Estimates, from a fitted model

# ML-estimated Debye temperature θ_D [K]; ML-estimated formation enthalpy [eV/atom]; ML-estimated volume per atom [Å³]; ML-estimated linear thermal expansion coefficient [10⁻⁶/K]
Al$_{0.58}$Cr$_{0.27}$Rh$_{0.09}$Se$_{2}$: 215 -0.72 24.4 12.5
Mo$_{3}$Sn$_{3}$Re$_{2}$: 300 0.02 17.77 8.3
RuSi$_{0.48}$Ge$_{0.52}$: 423 -0.51 13.40 9.4
CrEuFeSb2: 213 -0.48 22.5 14.9
YSi$_{2}$Mo$_{2}$C: 447 -0.54 15.24 8.2
ZrCdBi: 205 -0.39 23.8 13.0
Cu$_{2}$CaAs$_{2}$: 281 -0.58 17.78 17.8
Fe$_{1.02}$Mo$_{0.87}$Pd$_{0.044}$Ni$_{0.066}$P: 512 -0.53 12.46 9.7
Pd$_{2}$SF$_{14}$ (P2$_{1}$/c, no. 14): 226 -1.56 13.46 25.8
Bi1.9Sb0.1Rh3.5S2: 200 -0.39 18.68 11.8
GdSi$_{2}$Ru: 356 -0.82 17.49 10.0
Sm<sub>4</sub>PbGa<sub>12</sub>: 278 -0.56 20.4 16.5
Y$_{4}$O$_{7}$: 488 -3.80 14.44 8.3
Ce$_{2}$Si: 209 -0.59 27.8 11.3
BeAu$_{0.9}$Cu$_{0.1}$: 298 -0.16 12.43 14.8
Au$_{3}$P$_{2}$Pb$_{2}$ (Pmmn, no. 59): 139 -0.09 21.8 15.3